# Learned estimates of DFT results for materials that may not exist

## Pm-3m SrTiO$_3$ (100) with a P-1 Nb$_2$Se$_9$ (010) overlayer
ML-r²SCAN+rVV10 results
remark: this method failed a lab check
work per unit area to separate the interface into two free surfaces: 0.5 J m⁻²

## CaMgAsF (P4/nmm)
ML-r2SCAN results
bulk elastic modulus: 56 GPa

## amorphous Si37Sr35Al21Ti7 oxynitride with 34% N
ML-r2SCAN results
remark: a learned potential made the glass
predicted bandgap energy with band tails included: 2.7 eV

## tetragonal Pt$_2$SbSi$_3$ (P4mm)
ML-PBEsol results
predicted VBM–CBM gap: 0.0 eV

## Ge$_{0.26}$Te$_{0.59}$Se$_{0.15}$ glass
ML-r2SCAN results
remark: a learned potential made the glass
static relative permittivity ε$_r$: 22

## amorphous Ta91La9 oxide
ML-r²SCAN with HSE06's shift results
remark: a learned potential made the glass; this method failed a lab check
predicted Tauc band gap: 4.7 eV

## 2L-AcS$_3$
ML-r²SCAN+rVV10 results
remark: this method failed a lab check
energy per unit area required to separate the layers: 0.30 J m⁻²

## (0 0 1) monoclinic AgCl$_3$CsRb surface (P2$_1$/m)
ML-r²SCAN+rVV10 results
ionization energy: 5.2 eV

## FePt/amorphous SiO$_2$
ML-r2SCAN results
remark: a learned potential made the glass
unrelaxed W$_{ad}$: 0.7 J m⁻²

## monoclinic La$_2$NiO$_6$Sr$_2$ (C2/m), at 300 K
ML-r²SCAN+U results
phonon thermal conductivity of the isotopically pure crystal: 2.2 W/mK

## triclinic BaP$_6$Tl (P1)
ML-r2SCAN results
predicted VBM–CBM gap: 0.4 eV

## MgS$_{0.4375}$Te$_{0.5625}$/Cd$_{0.375}$Mg$_{0.625}$Se$_{0.8125}$Te$_{0.1875}$ heterostructure, strained to GaSb (001)
ML-HSE06 with spin–orbit coupling results
remark: this method failed a lab check
CBO (Cd$_{0.375}$Mg$_{0.625}$Se$_{0.8125}$Te$_{0.1875}$ − MgS$_{0.4375}$Te$_{0.5625}$): -0.8 eV

## SiO$_2$/HfO$_2$ (amorphous, oxide dipole layer with La/Yb = 75/25)
ML-r2SCAN results
remark: a learned potential made the glass; this method failed a lab check; the HfO2 is largely crystalline
Vth change: -0.56 V

## orthorhombic MgTe$_2$Zn (Amm2)
ML-HSE06 results
clamped-ion dielectric permittivity ε(∞): 6.0

## TiCrIrGa (Cmcm)
ML-r2SCAN results
shear modulus of elasticity: 86 GPa

## orthorhombic O$_{41}$Sb$_{24}$Ta$_2$ (P222)
ML-r2SCAN results
remark: without LO-TO splitting
highest optical phonon frequency at Γ: 813 cm⁻¹

## (0 1 0) triclinic barium zirconium trisilicate surface (P1), from the bulk band edges
ML-HSE06 results
ionization energy: 8.4 eV

## Cu(001) on TiSi2(111) (C49 structure)
ML-r²SCAN+rVV10 results
remark: this method failed a lab check
reversible work per unit area to separate the interface into two free surfaces: 2.8 J m⁻²

## orthorhombic Ca$_6$Ge$_3$S$_5$Se$_6$ (Pmn2$_1$), temperature: 300
ML-r²SCAN+rVV10 results
average lattice thermal conductivity κ$_L$ at room temperature without isotope scattering (Boltzmann transport equation, r2SCAN): 1.1 W/mK

## HfCo$_2$/InAlP$_2$ (001)
ML-r²SCAN with HSE06 band edges results
remark: this method failed a lab check
n-SBH: 1.0 eV

## BaHgPdSn2 (Pm-3m)
ML-r2SCAN results
free-carrier plasma frequency: 4.6 eV

## orthorhombic In1 Mn1 Te3 Y1 (Cmcm, no. 63), (130) surface plane
ML-r²SCAN+rVV10 results
γ$_{surf}$: 0.4 J m⁻²

## orthorhombic As$_4$Co$_3$Sb$_3$ (Pmn2$_1$)
ML-r²SCAN+rVV10 results
predicted VBM–CBM gap: 0.0 eV

## (1 1 0) cubic CrGa$_4$ surface (Im-3m)
ML-r2SCAN results
r²SCAN adsorption energy of F: -1.5 eV